* Tl2AsBr5 in Cmme: ML-HSE06 estimated band gap E_g 2.65 eV
* Gd3Al4SiO11N in F222: ML-HSE06 total (electronic + ionic) dielectric constant 15.0
* PtBi2 on AlP(001): ML-r²SCAN with HSE06 band edges (remark: this method failed a lab check) electron barrier height 0.86 eV
* CsBr(110)/In2Ge2O7(010) stack: ML-r²SCAN+rVV10 with HSE06 band edges ΔE_v (CsBr relative to In2Ge2O7) 0.71 eV
* RbTaBr3Cl3 in P-6: ML-r2SCAN shear elastic modulus 4.82 GPa
* amorphous As47Se37S16: ML-r²SCAN+rVV10 (remark: a learned potential made the glass) formation energy per atom -0.02 eV per atom
* Sr2ZnTeO6 in I-4, (2 1 1) facet: ML-r2SCAN surface formation energy 1.19 J/m2
* amorphous P60Si40 oxide: ML-r²SCAN+rVV10 (remark: a learned potential made the glass) formation energy per atom -2.50 eV per atom
* In0.25Al0.375Ga0.375As/AlAsSb (Sb content 12.5%) heterojunction, (001) orientation, at the in-plane lattice constant of GaAs0.125Sb0.875: ML-HSE06 with spin–orbit coupling (remark: this method failed a lab check) ΔE_c (AlAs0.875Sb0.125 relative to In0.25Al0.375Ga0.375As) 0.29 eV
* Ba3SiO5(001) contacted by AcH2(111): ML-r²SCAN+rVV10 with HSE06 band edges (remark: this method failed a lab check) electron barrier height 2.00 eV
* Ti2GaCu6NiPt4 in P1: ML-r2SCAN E_f -0.45 eV per atom
* AgMg(110) on B2O3(01−11) (trigonal boria structure): ML-r²SCAN+rVV10 (remark: this method failed a lab check) ideal work of separation (W_sep) 0.34 J/m2